Estimates, from a fitted model

For each compound: ML-estimated bulk modulus [gigapascals]; ML-estimated thermal conductivity [W/(cm K)]; ML-estimated Debye characteristic temperature [kelvin]; ML-estimated linear thermal expansion coefficient [10⁻⁶/K]; ML-estimated melting point [K]
KLa(NiSb)4: 62, 0.151, 245, 19.6, 1389
Na2Dy2Mg2Sn3: 46, 0.0179, 260, 19.0, 1255
CeTl2.25Sn0.75: 53, 0.135, 145, 18.9, 1133
Ho3P5O12: 68, 0.0339, 369, 11.9, 1204
Y5Hf3O8: 160, 0.0472, 422, 9.7, 2610
V2Al5.05Pt15.15: 230, 0.105, 283, 11.1, 1679
HoAgO3 (Pnma): 140, 0.0358, 362, 9.5, 1608
Au2Mo3Sb: 170, 0.141, 255, 9.6, 1413